| Crystal | Theory | Remark | Result |
|---|---|---|---|
| amorphous titanium bismuth silicon oxide (Bi/(Ti+Bi+Si) = 0.19, Si/(Ti+Bi+Si) = 0.16) | ML-r²SCAN with HSE06's shift | a learned potential made the glass; this method failed a lab check | predicted optical gap E_opt from Tauc extrapolation 3.92 eV |
| trigonal SrMg2As2(0001) on top of tetragonal ZrSiO4(100) | ML-r²SCAN+rVV10 with HSE06 band edges | - | VBM of SrMg2As2 relative to ZrSiO4 4.53 eV |